Properties predicted by machine learning for known or invented materials (not first-principles results).

1. AlInP2(112) [zincblende (110)] deposited on LaYO3(100): ML-r2SCAN+rVV10 with HSE06 band edges hole barrier from AlInP2 into LaYO3 2.31 eV
2. ordered SiSe1.5S0.5 in I212121, neutral sulfur vacancy, sulfur-rich environment: ML-r2SCAN+rVV10 defect formation energy 2.45 eV
3. Cu2P2Si in I-42d: ML-r²SCAN elastic shear modulus 56 GPa
4. I-4 Zr3Te(100) on Pnma Ca2Ge(001): ML-r2SCAN+rVV10 (remark: this method failed a lab check) separation work 1.71 J/m^2
5. Zn on amorphous HfSiO4: ML-r²SCAN (remark: a learned potential made the glass) work of separation W_sep without relaxation 0.46 J/m^2
6. Sc3Bi electrode on Al2O3: ML-r²SCAN (remark: a learned potential made the glass; this method failed a lab check) effective metal work function 3.36 eV
7. amorphous Si0.47Ta0.38Y0.15OxNy (N/(N+O) = 0.17): ML-r²SCAN (remark: a learned potential made the glass) formation energy E_f -2.69 eV per atom
8. IrGa on a Ge(100) substrate: ML-r²SCAN interface energy 0.61 J/m^2
9. Ir2O7Sn in Immm: ML-r2SCAN+rVV10 formation enthalpy -1.04 eV per atom
10. BaMg2Se3 in Cmcm, Sb on Mg's site: an ML model of the study of a defect (r2SCAN, against HSE06's band edges, with one trapped carrier's self-interaction removed) (remark: further charges may be stable) defect formation energy E_f (E_F at midgap, most favorable chemical potentials) 0.94 eV
11. Ag2Br9CdK3 in P-3m1: ML-HSE06 estimated bandgap energy 0.00 eV
12. BaClNP2 in P-1: ML-r²SCAN (remark: without LO-TO splitting) highest Γ-point phonon frequency 1198 1/cm
13. Ba2Ti2Nb2As4O in I4/mmm: ML-r²SCAN plasma frequency 2.54 eV
14. Cl6PtZn in C2: ML-r2SCAN+rVV10 m_e* 2.69 m0
15. amorphous As12Ge37Te51: ML-r²SCAN (remark: a learned potential made the glass) static dielectric constant ε_0 25.7
16. B2BeN4Si in I-4, hydrogen interstitial defect: an ML model of the study of a defect (r2SCAN, against HSE06's band edges) (remark: further charges may be stable) defect formation energy E_f (E_F at midgap, most favorable chemical potentials) 3.01 eV